PdSn₃₁Bi₁₆P₁₆ [No. 5] was studied in ML-r2SCAN+rVV10, where its estimated bandgap equals 0.00 eV.
CsVS₂ [No. 70] was studied in ML-r2SCAN+rVV10 and HSE06, where its optical permittivity ε_opt equals 4.81.